Machine-learning estimates, not calculations

1. monoclinic HfO2 in P21/c, Ti on Hf's site next to interstitial Co: estimated HSE06 binding energy (positive if they attract) (Ti_Hf(-1) + Co_i(-1) → Ti_Hf–Co_i(-2)) 0.42 eV